Machine-learning estimates, not calculations

SiC, substitutional Zr on the C sublattice diffusing with a C vacancy carrying total charge +2, 4H by estimated HSE06 -> migration barrier 5.22 eV
AlAs, diffusing S interstitials, q = -2, zinc-blende by ML-predicted r2SCAN -> rate-limiting migration barrier 1.35 eV
SiGe, Fe atom at an interstitial site, q = +3, ordered zinc-blende by surrogate HSE06 -> migration barrier 0.95 eV
ZnSe in F-43m, Zn-site Ti with an adjacent Zn vacancy carrying total charge -2, zinc-blende by ML-predicted HSE06 -> rate-limiting migration barrier 1.56 eV